Read every value below as a machine-learned estimate of what the stated method would give, not as a calculation or measurement. Some random noise has been added.

The ML-estimated HSE06 prediction for the total binding energy (fully separated minus clustered, neutral charge states throughout) of a vacancy with two Sn and one N on neighbouring lattice sites in diamond-cubic Ge (Fd-3m) is 2.8 eV.
The ML-estimated HSE06 data give the complex binding energy (neutral pair from neutral constituents, energy cost of separating the pair) for the Al–Ru complex (Al<sub>i</sub>–Ru<sub>Si</sub>) in zincblende Si<sub>0.5</sub>Ge<sub>0.5</sub> (chemically ordered alloy) as about 2.2 eV.
When the zinc-silicon pair (ZnGe–SiGe) in diamond-cubic Ge (Fd-3m, no. 227) is treated with ML-estimated HSE06, the binding energy of the complex (> 0 is attractive) for neutral defects is 0.4 eV.
Here the segregation energy (minimum dopant energy over interface sites minus its energy within the semiconductor) for substitutional Mg at the interface that silicon (111) forms with Zr5Ge3 (remark: an idealized interface) is given by ML-estimated r2SCAN as about -2.6 eV.
For one C atom in an interstitial position in the interfacial region of TaCr2 (relaxed from COD 1527318)/silicon (111) (remark: an idealized interface), the dopant segregation energy (best interface site relative to the semiconductor interior, negative if the interface is preferred) expected from ML-estimated r2SCAN is -2.5 eV.
The ML-estimated HSE06 result for the binding energy (positive if they attract) (between neutral defects) of the (In_Si–N_Si) defect complex in zinc-blende SiGe (atomically ordered alloy) is 0.93 eV.
For Au at an interstitial site at the junction of TiCu2Al and silicon (110) (remark: an idealized interface), the ML-estimated r2SCAN interfacial dopant segregation energy is about -3.38 eV.
According to ML-estimated HSE06, the binding energy (positive if they attract) (between neutral defects) for a complex of Zn at an interstitial site and Si-site H in zinc blende SiGe (F-43m, no. 216, modeled as an ordered alloy) equals 3.8 eV.
Property: complex binding energy (positive = bound) for neutral defects; system: the vanadium interstitial next to an iron-for-germanium substitution in α-quartz germanium dioxide (P3$_1$21); ML-estimated HSE06 value: 5.2 eV.
The ML-estimated HSE06 functional places the trapping energy (energy released when the neutral cluster binds one more neutral interstitial) for one Pd atom in an interstitial position added to the vacancy-centred As2V cluster in diamond-cubic germanium at 2.8 eV.
